Rough figures, taken from calculations and perturbed at random

Crystal & System & Method & Remark & Hopping barrier for long-range diffusion (along [1 0 0]) [eV] \\
\hline
zircon, ZrSiO4 & N(O) diffusing via V(O) carrying total charge +1 & approximate r2SCAN & In r2SCAN a form with the empty site further from the guest, or the host further rearranged, lies up to 0.5 eV below the lowest compact form; The r2SCAN search in 96 sites also met a path whose top is at only about 1.8 eV & 2.24 \\